Values estimated by a neural network for possibly hypothetical materials (not first-principles results)

[ML-r²SCAN] amorphous Si73Al27 oxynitride with 50% N (remark: a learned potential made the glass): DC dielectric constant = 7.35
[ML-HSE06] Hg2Zn3O5 (P2_1): predicted band gap = 1.80 eV
[ML-HSE06 with spin-orbit coupling where it matters, over all directions] HfSn2SeS3 (Pnma), carriers: electrons: electron band mass = 0.56 m0
[ML-HSE06 on a learned potential's paths] Al4P3As (P-43m), aluminum vacancy migration, ion charge: 3, path: the easiest: E_mig = 1.75 eV